Estimates from a network trained on simulations (not simulated directly).

GePd₅Ti in P4/mmm / ML-r²SCAN / bulk modulus: 177 GPa
Hf₆OsSb₂ in P6̄2m / ML-r²SCAN / bulk modulus: 135 GPa
CuRuY₂ in P4/mmm / ML-r²SCAN / bulk modulus: 91 GPa
Ir₃Nb₂Ti₃ in Immm / ML-r²SCAN / bulk modulus: 219 GPa
As₃Mo₅ in I4/mcm / ML-r²SCAN / bulk modulus: 209 GPa
InIrTi in I4̄3m / ML-r²SCAN / bulk modulus: 161 GPa
Rh5Mg3 in Cmmm / ML-r²SCAN / bulk modulus: 159 GPa
As₂S₈Sr₃ in P2₁/c / ML-r2SCAN+rVV10 / bulk modulus: 33 GPa
MgZnTe4 in P21/c / ML-r2SCAN+rVV10 / bulk modulus: 42 GPa
Ba2NiAu in Amm2 / ML-r²SCAN / bulk modulus: 28 GPa
Al₂Bi₄Sm₃ in C2/m / ML-r²SCAN / bulk modulus: 52 GPa
Ba₃Bi₁₂Ca₉Sr₈ in P6₃/mcm / ML-r2SCAN+rVV10 / bulk modulus: 31 GPa
AgCN₂OTa in P6̄m2 / ML-r2SCAN+rVV10 / bulk modulus: 108 GPa
NiSr₃ in Cmcm / ML-r²SCAN / bulk modulus: 17 GPa
BaV2GeO8 in C2/m / ML-r²SCAN / bulk modulus: 54 GPa
Al₇Te₁₀ in R32 / ML-r2SCAN+rVV10 / bulk modulus: 25 GPa
Ba₃O₆Se in P2₁/c / ML-r²SCAN / bulk modulus: 103 GPa
Ag₈In₂La₃Rh₃Si₂ in Pmm2 / ML-r²SCAN / bulk modulus: 96 GPa
GeInLa in I4₁md / ML-r²SCAN / bulk modulus: 62 GPa
In₃NbTi₄ in F4̄3m / ML-r²SCAN / bulk modulus: 112 GPa
Zr2Co3Ge in P63/mmc / ML-r²SCAN / bulk modulus: 161 GPa
ScIn2CoBi in P4/mmm / ML-r2SCAN+rVV10 / bulk modulus: 76 GPa
H₁₂N₆O₁₀Si₆Zn in P1̄ / ML-r2SCAN+rVV10 / bulk modulus: 30 GPa
IrMg₄Pd in I422 / ML-r²SCAN / bulk modulus: 78 GPa
Ca₂Ga₃InIr₂ in Cm / ML-r²SCAN / bulk modulus: 65 GPa
SrAuScGe2 in P-6 / ML-r²SCAN / bulk modulus: 68 GPa
CaLa₂Ru in Pmmn / ML-r²SCAN / bulk modulus: 25 GPa
Ga₁₀V in Fd3̄m / ML-r²SCAN / bulk modulus: 76 GPa
LaRh6P4 in P-6m2 / ML-r²SCAN / bulk modulus: 210 GPa
YVSC2 in C2/m / ML-r²SCAN / bulk modulus: 119 GPa
Ga₄LiSc₃ in Cmcm / ML-r²SCAN / bulk modulus: 76 GPa
PdRhSi₂ in P4/mmm / ML-r²SCAN / bulk modulus: 195 GPa